Estimates, from a fitted model

Table. ML-estimated volume per atom [Å³].
Ru₂Ag₃CoO₆ is 12.31
Na₃P₅Te₄H₈O₂₄ is 11.83
PbFeF₅ is 14.21
Au₂Hf is 18.02
Rb4Pb8.73Sn0.27 is 38.9
Al₄NdNaSe₈ is 25.1
Pb4In2S4Cl5 is 25.4
RbBi3O5 is 19.03